# Learned estimates of DFT results for known or invented materials (not simulated directly)

Q: What does an ML model of a dielectric-dependent hybrid with spin–orbit coupling give for KNb0.25Ta0.75O3/KNbO3, coherently strained to (001)-oriented K0.5Na0.5Ta0.25Nb0.75O3 (remark: this method failed a lab check)?
A: The conduction band lineup (KNbO3 measured from KTa0.75Nb0.25O3) is -0.43 eV.

Q: What does an ML model of a dielectric-dependent hybrid with spin–orbit coupling give for K0.5Ag0.5NbO3/Sr0.5Pb0.5Zr0.5Ti0.5O3 on SrTiO3(001) (remark: this method failed a lab check)?
A: The conduction band lineup (Sr0.5Pb0.5Zr0.5Ti0.5O3 measured from K0.5Ag0.5NbO3) is 1.27 eV.